ML-DFT-r2SCAN predicts that ZnNi6Mg [P4/mmm, tetragonal] has a resistivity times mean free path of 9.9 ×10⁻¹⁶ Ω m².
ML-DFT-r2SCAN gives TiZr3 [Imm2, orthorhombic] a resistivity times mean free path of 14.1 ×10⁻¹⁶ Ω m².
ML-DFT-r2SCAN gives In2Zn15Nd2 [R-3m, rhombohedral] a resistivity times mean free path of 22.4 ×10⁻¹⁶ Ω m².
ML-DFT-r2SCAN gives NiHfSbAs [P-6m2, hexagonal] a resistivity times mean free path of 19.0 ×10⁻¹⁶ Ω m².
ML-DFT-r2SCAN gives Zn3In4Ti2 [C2/m, monoclinic] a resistivity times mean free path of 22.4 ×10⁻¹⁶ Ω m².
ML-r²SCAN+rVV10 predicts that CuAsS [R-3m, rhombohedral] has a resistivity times mean free path of 16.5 ×10⁻¹⁶ Ω m².
ML-DFT-r2SCAN gives Ca2Mg8In8Ga3Pt [P-42m] a resistivity times mean free path of 17.9 ×10⁻¹⁶ Ω m².
ML-DFT-r2SCAN gives LaIrSbO [P4/nmm] a resistivity times mean free path of 27.7 ×10⁻¹⁶ Ω m².